Machine-learning estimates, not calculations

According to ML-hybrid DFT (HSE06), P on O's site next to a vacancy of O in HfO2 in Pca21 has a pair binding energy ((P(O)–Vac(O))^{3+} formed from P(O)^{+} + Vac(O)^{2+}, energy released on pairing) of 0.92 eV.

At the ML-estimated hybrid DFT (HSE06) level, a vacancy–Ni defect pair (Vac(Ga)–Ni(i)) in β-Ga2O3 in C2/m, no. 12 (remark: shallow levels aren't counted) shows a (+/0) charge transition level above the VBM of 1.17 eV.

According to estimated hybrid DFT (HSE06), a Fe–Fe defect pair (Fe(i)–Fe(i)) in alpha-quartz GeO2 in P3_121, no. 152 (remark: shallow levels aren't counted) has a (2+/+) charge transition level above the VBM of 3.04 eV.

At the estimated hybrid DFT (HSE06) level, C on Zr's site next to interstitial N in HfZrO4 in Pc (an ordered alloy) (remark: shallow levels aren't counted) shows a (2+/+) charge transition level above the VBM of 2.25 eV.